| compound | functional | remark | work of interfacial separation [J m⁻²] |
|---|---|---|---|
| F-43m CdS(110) on R-3 CaSnF6(01-12) | ML-r²SCAN+rVV10 | this method failed a lab check | 0.5 |
| Ta2O5(100) (C2/c)/Ga2AsP(100) (P-4m2) [zincblende (110)] interface | ML-r²SCAN+rVV10 | this method failed a lab check | 0.5 |
| ZnSiN2(010) (Pna21)/SrNb2O6(010) (P21/c) interface | ML-r²SCAN+rVV10 | this method failed a lab check | 2.2 |
| BiTaO4(110) (Pnna)/InAs(110) (F-43m) interface | ML-r²SCAN+rVV10 | this method failed a lab check | 0.6 |
| MoSi2(001) (I4/mmm)/Ca3Ti2O7(100) (Cmc21) interface | ML-r²SCAN+rVV10 | this method failed a lab check | 1.4 |
| Ru5Si3(010) (Pbam)/PbS(100) (Fm-3m) interface, coincidence cell 2 | ML-r²SCAN+rVV10 | this method failed a lab check | 1.7 |
| Ni3Se2(01-12) (R32)/HfO2(111) (Fm-3m) interface | ML-r²SCAN+rVV10 | this method failed a lab check | 0.6 |
| Ge3N4(10-10) (P31c)/AgCu2PS4(010) (Pmn21) interface | ML-r²SCAN+rVV10 | this method failed a lab check | 1.0 |
| GaN(11-20) (P63mc)/SrMg2La2(0001) (P-3m1) interface, coincidence cell 2 | ML-r²SCAN+rVV10 | this method failed a lab check | 2.1 |
| Fm-3m Cu(100) on P63/mmc WSe2(0001) | ML-r²SCAN+rVV10 | this method failed a lab check | 0.9 |
| F-43m ZnTe(111)B on C2/c Ta2O5(100) | ML-r²SCAN+rVV10 | this method failed a lab check | 0.5 |
| LiF(100) (Fm-3m)/InP(110) (F-43m) interface, coincidence cell 2 | ML-r²SCAN+rVV10 | this method failed a lab check | 0.2 |
| InGaN2(100) (Pmc21) [wurtzite (11-20)]/GaGeTe(0001) (R-3m) interface | ML-r²SCAN+rVV10 | this method failed a lab check | 0.4 |
| Na3P(10-11) (P63/mmc)/AlGaAs2(100) (P-4m2) [zincblende (110)] interface | ML-r²SCAN+rVV10 | this method failed a lab check | 0.8 |
| Li2Te(110) (Fm-3m)/YGa2(10-11) (P6/mmm) interface | ML-r²SCAN+rVV10 | this method failed a lab check | 0.9 |
| Cu2ZnSnSe4(100) (I-4)/SiO2(01-11) (P3221) interface | ML-r²SCAN+rVV10 | this method failed a lab check | 0.8 |
| Fm-3m YSb(100) on Pm-3m PdCu3(111) | ML-r²SCAN+rVV10 | this method failed a lab check | 2.0 |
| Ca(100) (Fm-3m)/YGe(001) (Cmcm) interface, coincidence cell 2 | ML-r²SCAN+rVV10 | this method failed a lab check | 1.4 |
| TeO2(100) (P41212)/BaCl2(001) (Pnma) interface | ML-r²SCAN+rVV10 | this method failed a lab check | 0.4 |
| P63/mmc Ta2GaC(0001) on Pm-3m UO3(110) | ML-r²SCAN+rVV10 | this method failed a lab check | 3.1 |
| BaZrO3(100) (Pm-3m)/Mg(0001) (P63/mmc) interface | ML-r²SCAN+rVV10 | this method failed a lab check | 1.0 |
| Bi(0001) (R-3m)/CdCN2(01-12) (R-3m) interface | ML-r²SCAN+rVV10 | this method failed a lab check | 0.4 |
| LaZn5(10-10) (P6/mmm)/HfZrO4(001) (P21) [ferroelectric hafnia (100)] interface | ML-r²SCAN+rVV10 | this method failed a lab check | 1.6 |
| BeSe(110) (F-43m)/Na2S(110) (Fm-3m) interface | ML-r²SCAN+rVV10 | this method failed a lab check | 0.6 |